These calculated values have been blurred a little, so none is exact

* monoclinic HfO₂ (#14), Zr_{Hf}–C_{O} center: approximate HSE06 transition level ε(+3/+1) measured from the VBM 2.45 eV